{"formula": "BeZn4O5", "sg": "P3m1", "xc": "ML-DFT (r2SCAN)", "highest e31,f under substrate clamping [C/m2]": 1.10}
{"formula": "YNa3O3", "sg": "I-43m", "xc": "ML-DFT (r2SCAN)", "highest e31,f under substrate clamping [C/m2]": 0.117}
{"formula": "AuAgBaGeS4", "sg": "C2", "xc": "ML-DFT (r2SCAN)", "highest e31,f under substrate clamping [C/m2]": 0.337}
{"formula": "MoSeO", "sg": "P-6m2", "xc": "ML-r2SCAN+rVV10 and r2SCAN", "highest e31,f under substrate clamping [C/m2]": 0.183}
{"formula": "HfSi2Ag2S4", "sg": "Pca21", "xc": "ML-DFT (r2SCAN)", "highest e31,f under substrate clamping [C/m2]": 0.39}
{"formula": "V5ZnO12", "sg": "P1", "xc": "ML-r2SCAN+U and HSE06", "highest e31,f under substrate clamping [C/m2]": 0.42}
{"formula": "NbTl3Se4", "sg": "I-43m", "xc": "ML-r2SCAN+rVV10 and r2SCAN", "highest e31,f under substrate clamping [C/m2]": 0.94}
{"formula": "BaGeB2S6", "sg": "P1", "xc": "ML-DFT (r2SCAN)", "highest e31,f under substrate clamping [C/m2]": 0.60}
{"formula": "TiCrVO6", "sg": "P42nm", "xc": "ML-r2SCAN+U and PBEsol+U", "highest e31,f under substrate clamping [C/m2]": 1.48}
{"formula": "Al2Sr2SiO7", "sg": "P21", "xc": "ML-DFT (r2SCAN)", "highest e31,f under substrate clamping [C/m2]": 0.275}
{"formula": "GeB2", "sg": "I-42d", "xc": "ML-r2SCAN+rVV10 and r2SCAN", "highest e31,f under substrate clamping [C/m2]": 0.229}
{"formula": "ZrCa4Si3Ge8O28", "sg": "R3", "xc": "ML-DFT (r2SCAN)", "highest e31,f under substrate clamping [C/m2]": 0.56}